Values estimated by a neural network (not first-principles results).

the TiN (001)/CaZrO₃ (001) interface was studied in ML-r2SCAN+rVV10 (remark: this method failed a lab check), where its work of separation equals 1.39 J/m².
Within ML-r2SCAN+rVV10, Au(001) on TiAl-ended Ti3AlN(111) (antiperovskite structure) (remark: this method failed a lab check) is found to have a work of separation of 4.17 J/m².
Within ML-r2SCAN+rVV10, the Ru (0001)/Mo₂C (110) interface (remark: this method failed a lab check) is found to have a work of separation of 4.70 J/m².
CoAl(110) on AlPO4(10−12) (berlinite structure) was studied in ML-r2SCAN+rVV10 (remark: this method failed a lab check), where its work of separation equals 0.66 J/m².
Within ML-r2SCAN+rVV10, the NiAl (110)/KCl (001) interface (remark: this method failed a lab check) is found to have a work of separation of 0.26 J/m².
Within ML-r2SCAN+rVV10, the Ni (111)/Mo₂C (110) interface (remark: this method failed a lab check) is found to have a work of separation of 4.20 J/m².
Pd(001) on Al-ended Ti2AlN(0001) (211 MAX structure) was studied in ML-r2SCAN+rVV10 (remark: this method failed a lab check), where its work of separation equals 4.93 J/m².
Within ML-r2SCAN+rVV10, the CuAu (101)/Na₂O (110) interface (remark: this method failed a lab check) is found to have a work of separation of 1.07 J/m².
Within ML-r2SCAN+rVV10, the Au (001)/LaScO₃ (001) interface (remark: this method failed a lab check) is found to have a work of separation of 1.00 J/m².
Fe(110) on MgO(001) (rock salt structure) was studied in ML-r2SCAN+rVV10 (remark: this method failed a lab check), where its work of separation equals 0.95 J/m².
Within ML-r2SCAN+rVV10, the Rh (001)/TaN-terminated Ta₂N (1̄21̄1) interface (remark: this method failed a lab check) is found to have a work of separation of 5.33 J/m².
Within ML-r2SCAN+rVV10, the Ta (110)/Mo₂N (100) interface (remark: this method failed a lab check) is found to have a work of separation of 4.57 J/m².